Estimated by a model fitted to DFT

crystal, functional, remark, work of separation W_sep [J/m²]
hexagonal Be(0001) on top of orthorhombic Ba2ZnBi2(110), estimated r²SCAN+rVV10, this method failed a lab check: work of separation, 0.93
cubic NbN(100) on top of tetragonal MoO2(001), estimated r²SCAN+rVV10, -, 2.09
Immm RbO(011) on R-3m SnSb2Te4(0001), estimated r²SCAN+rVV10, -, 0.33
monoclinic Nb2Se(100) on top of orthorhombic Ca3AsN(100), estimated r²SCAN+rVV10, this method failed a lab check: work of separation, 1.13
monoclinic Nb6C5(11-1) on top of orthorhombic Ti6Ge5(110), estimated r²SCAN+rVV10, -, 3.82
cubic Pt(100) on top of tetragonal Nb5Se4(100), estimated r²SCAN+rVV10, -, 2.41
cubic Fe4N(111) on top of orthorhombic Cu3Ge(100), estimated r²SCAN+rVV10, -, 3.7
P42/nmc ZrO2(001) on P-1 CaGe2O5(10-1), estimated r²SCAN+rVV10, -, 1.98
tetragonal MoB(001) on top of cubic BaF2(111), estimated r²SCAN+rVV10, this method failed a lab check: work of separation, 0.68
Nb(110)/baryte-structured BaSO4(100) interface, estimated r²SCAN+rVV10, this method failed a lab check: a work of adhesion's change between two substrates, 0.86
cubic CdTe(110) on top of orthorhombic GdScO3(100), estimated r²SCAN+rVV10, -, 0.47
I4/mcm Ni2B(101) on F-43m YPtSb(100), estimated r²SCAN+rVV10, this method failed a lab check: work of separation, 2.49
cubic Ag(100) on top of cubic CsPbCl3(110), estimated r²SCAN+rVV10, this method failed a lab check: work of separation, 0.43
orthorhombic NiB(110) on top of cubic Pd3Sn(110), estimated r²SCAN+rVV10, -, 4.39
P4/mmm MnIr(101) on R-3m Bi(0001), estimated r²SCAN+rVV10, -, 1.63
tetragonal SrWO4(112) on top of tetragonal SrZnF4(112), estimated r²SCAN+rVV10, -, 1.18
Pm-3m Ti3InN(111) on Fd-3m Mg2GeO4(111), estimated r²SCAN+rVV10, this method failed a lab check: work of separation, 3.55
cubic LaPd3(100) on top of hexagonal MnBi(10-10), estimated r²SCAN+rVV10, -, 2.4
R-3m GeSb2Te4(0001) on R-3m RbLaS2(0001), estimated r²SCAN+rVV10, -, 0.25
Cmcm Nb2B3(010) on I-42d CuPN2(101), estimated r²SCAN+rVV10, this method failed a lab check: work of separation, 3.41
cubic Nb3Ge(110) on top of rhombohedral CdCN2(01-12), estimated r²SCAN+rVV10, this method failed a lab check: work of separation, 2.13
W(111) (Pm-3n) on top of hexagonal Pr(0001), estimated r²SCAN+rVV10, -, 3.6
monoclinic Hf2Te(001) on top of hexagonal Hf5Si3(10-10), estimated r²SCAN+rVV10, -, 2.47
hexagonal MoC(10-10) on top of cubic HfN(100), estimated r²SCAN+rVV10, -, 3.74
P63/mmc Sm(0001) on Fm-3m ThN(111), estimated r²SCAN+rVV10, -, 3.07
R-3m HgIn(10-14) on P21/m MoTe2(001), estimated r²SCAN+rVV10, -, 0.62
Cmcm LaRh(001) on P-3m1 CaMg2As2(0001), estimated r²SCAN+rVV10, this method failed a lab check: work of separation, 1.48
Im-3m Fe(110) on Fdd2 PtF4(010), estimated r²SCAN+rVV10, this method failed a lab check: work of separation, 3.13
orthorhombic Cr3C(001) on top of cubic Pt(111), estimated r²SCAN+rVV10, -, 5.78
hexagonal MoP(0001) on top of tetragonal TiAl(101), estimated r²SCAN+rVV10, -, 4.87
R-3m Ba2PCl(0001) on P-3m1 PtS2(0001), estimated r²SCAN+rVV10, -, 0.25
tetragonal MoSi2(101) on top of tetragonal SnO2(100), estimated r²SCAN+rVV10, this method failed a lab check: work of separation, 2.12